Estimates, from a fitted model

Columns: ML-estimated lattice thermal conductivity [W/m·K]; ML-estimated atomic volume [Å³]; ML-estimated bulk modulus [GPa]
Cd2.86Ga0.14As2 = 0.77, 25, 57
Sb2TeRh = 3.3, 25, 89
TiGeAl2 = 12, 15.8, 105
Pb0.995Nb0.005S = 2.1, 26, 54
In4Bi2Se9 = 0.8, 27, 33.1
GaGeTe3 = 1.4, 30, 35.1
Cu2Te2Pt = 2.1, 20, 69
CoPbTb [Pnma] = 3.2, 21, 85
Ta2HgSe4 [Pnnm] = 1.9, 23, 55
Pb0.34Sn0.66S = 0.71, 25, 39.4
FeAs0.23Sb0.77 = 3.1, 16.6, 99
ErCrSb3 = 2.2, 24, 79
NdNi0.54Ru0.18Bi2.14 = 1.1, 26, 72
Cs5In2GeSbP4 = 0.71, 36, 20.1
YbTb2As2 = 3.7, 25, 72
OsGe3 = 4.2, 16.4, 151
PtSn0.85Sb0.12Bi0.0333In0.0018 [P6_3/mmc] = 1.5, 19.7, 142
Ca3GaP3 = 2.5, 23, 56
CeFe4Au0.4Al7.6 = 5.0, 15.1, 123
C7H5ClO3 = 2.2, 11.1, 11.2
Nb0.85CoSb0.92As0.08 [F-43m] = 4.1, 17.4, 152
CsCd4P3 = 1.0, 26, 34.3
Ba0.2Sr0.8Cd2As2 = 2.0, 26, 52
Nb0.784V0.016CoSb = 4.0, 17.8, 143